a-Sc<sub>0.57</sub>Hf<sub>0.43</sub>O<sub>x</sub>N<sub>y</sub> (N/(N+O) = 0.5) / ML-r2SCAN (remark: a learned potential made the glass) / static dielectric constant 25
a-Si<sub>0.53</sub>B<sub>0.32</sub>Al<sub>0.15</sub>O<sub>x</sub>N<sub>y</sub> (N/(N+O) = 0.3) / ML-r2SCAN (remark: a learned potential made the glass) / static dielectric constant 5.2